Within ML-r2SCAN meta-GGA, Sc16Mn2In12Ga10Ag [P-3m1, no. 164] (remark: without LO-TO splitting) is found to have a highest optical phonon frequency at Γ of 252 cm-1. Paired Lu-on-Ti and Ti-on-Lu antisites in Gd4Lu2Ti6O21 [P6_3mc, no. 186] (charge: 0) was studied in ML-r2SCAN+U, where its site-exchange energy for two neighboring atoms equals 1.32 eV. SiO2/HfO2 (amorphous, oxide dipole layer with Dy/Gd = 75/25) was studied in ML-r2SCAN meta-GGA (remark: a learned potential made the glass; this method failed a lab check; the HfO2 is largely crystalline), where its ΔV_th equals -0.401 V. Within ML-HSE06+SOC, the Si0.21875Ge0.65625Sn0.125/Si1−xGex (x = 0.40625) interface on Si0.5Ge0.5(110) (remark: this method failed a lab check) is found to have a conduction band discontinuity ΔE_c (positive if higher in Si0.59375Ge0.40625) of 0.10 eV. Within ML-r2SCAN meta-GGA, Sn [P43212] is found to have a high-frequency dielectric constant ε_∞ of 31.7. Within ML-HSE06+SOC, the InAs1−xPx (x = 0.6875)/GaP1−xSbx (x = 0.5625) interface on InP(110) (remark: this method failed a lab check) is found to have a valence band discontinuity ΔE_v (positive if higher in InAs0.3125P0.6875) of -0.55 eV. Within ML-r2SCAN+U, Hg8Cu3O11 [R-3m, no. 166] (T = 300 K) is found to have a lattice contribution to thermal conductivity in the isotopically pure limit of 2.51 W/(m·K). Within ML-r2SCAN meta-GGA, the Nb2RuTe4(010) surface [C2/m, no. 12] is found to have a work function φ of 4.62 eV. Within ML-r2SCAN with HSE06 band edges, the Y vacancy in YGaN2 [Pmc2_1, no. 26] (remark: further charges may be stable) is found to have a (-/0) thermodynamic transition level above the valence band edge of 1.31 eV. AlCr2Se4 [Fd-3m, no. 227] was studied in ML-r2SCAN meta-GGA, where its predicted electronic band gap equals 0.00 eV. Within ML-r2SCAN on a learned potential's paths, vacancy-mediated N self-diffusion in B7CN7O [P4/mmm, no. 123] (ion charge: 2, path: the easiest) is found to have an E_mig of 3.18 eV. Within ML-r2SCAN with HSE06 band edges, S vacancy in SrCuYSe2S [Cmcm] (in the growth that favours it most) (remark: further charges may be stable) is found to have a formation energy ΔE_f with the Fermi level at the center of the bandgap of 2.71 eV. a lithium(110) [Im-3m]/lanthanum copper oxysulfide (001) [P4/nmm] stack was studied in ML-r2SCAN+rVV10 (remark: this method failed a lab check), where its work of separation per unit area equals 1.93 J m⁻². palladium monosilicide (111) [Pnma]/tungsten diselenide (0001) [P6_3/mmc] was studied in ML-r2SCAN+rVV10 with HSE06 band edges (remark: this method failed a lab check), where its E_c − E_F at the interface equals 0.55 eV. the Lu3B5O12(001) surface [Pmna, no. 53] was studied in ML-r2SCAN meta-GGA, where its VBM depth below vacuum equals 6.18 eV. amorphous Si0.65La0.2Y0.1Ti0.05O1.11N0.5 was studied in ML-r2SCAN meta-GGA (remark: a learned potential made the glass), where its predicted electronic gap counting tail states equals 2.67 eV.